# A fitted model's guesses for known or invented materials

Q: What does ML-r²SCAN give for K4Li2Ta3N9 (P-3m1)?
A: The shear modulus μ is 33.4 GPa.

Task: estimate the ML-r²SCAN+rVV10 result for Li2Y6N7 (R-3m).
Answer: shear modulus μ 97 GPa

Q: What does ML-r²SCAN give for Ba6Au5 (Immm)?
A: The shear modulus μ is 11.9 GPa.

Q: What does ML-r²SCAN+U give for MgNiPt2O6 (Cmmm)?
A: The shear modulus μ is 80 GPa.

Task: estimate the ML-r²SCAN result for TiVIr2 (Cmcm).
Answer: shear modulus μ 114 GPa

Q: What does ML-r²SCAN give for TaNb2VSb2O12 (C2)?
A: The shear modulus μ is 67 GPa.

Q: What does ML-r²SCAN give for NbPdAuPt (P4mm)?
A: The shear modulus μ is 69 GPa.

Task: estimate the ML-r²SCAN result for Ba2Sr3Ca4Zr15Pb12 (R-3m).
Answer: shear modulus μ 30.9 GPa